Machine-learning estimates, not calculations

{"formula": "Fm-3m SrF2(111) on Fdd2 Ag2O3(110)", "xc": "ML-r2SCAN+rVV10", "work of separation [J m⁻²]": 0.71}
{"formula": "bcc Cs (110) with a WC-type MoP (10-10) overlayer", "xc": "ML-r2SCAN+rVV10", "work of separation [J m⁻²]": 1.3}
{"formula": "hexagonal WN (0001) with a cubic YbHg (100) overlayer", "xc": "ML-r2SCAN+rVV10", "work of separation [J m⁻²]": 4.75}
{"formula": "Ag (001)/NaCl (001) stack", "xc": "ML-r2SCAN+rVV10", "remark": "this method failed a lab check: a work of adhesion's change between two substrates", "work of separation [J m⁻²]": 0.39}
{"formula": "rhombohedral CuInO2 (01-12) with an orthorhombic Ag3Sn (100) overlayer", "xc": "ML-r2SCAN+rVV10", "remark": "this method failed a lab check: work of separation", "work of separation [J m⁻²]": 0.96}
{"formula": "sillenite Bi12SiO20 (110) with a hexagonal Re (10-11) overlayer", "xc": "ML-r2SCAN+rVV10", "remark": "this method failed a lab check: work of separation", "work of separation [J m⁻²]": 2.06}
{"formula": "P63/mmc Er(0001) on P63/mmc Tl(10-10)", "xc": "ML-r2SCAN+rVV10", "work of separation [J m⁻²]": 1.9}
{"formula": "tetragonal La2O2Te (101) with a trigonal Ge2As2Te5 (0001) overlayer", "xc": "ML-r2SCAN+rVV10", "work of separation [J m⁻²]": 0.43}